Values estimated by a neural network for real and hypothetical materials (not simulated directly).

Calculations on Ag$_3$Br$_6$Ir (space group P2$_1$/c, no. 14) with ML-DFT-r2SCAN yield a hole DOS effective mass of 4.6 m₀.

With ML-r2SCAN+SOC, we obtain for AgBa$_2$BiO$_6$ (space group P2$_1$/c, no. 14) a CB spin splitting of 0.0 meV.

Calculations on Al$_2$AuBa (space group Cmcm, no. 63) with ML-DFT-r2SCAN yield a mean interband ε″ (800–2500 nm) of 24.9.

With ML-DFT-r2SCAN, we obtain for CoCrNb (space group Imma, no. 74) an interband part of Im ε(ω) at a photon energy of 2 eV of 34.3.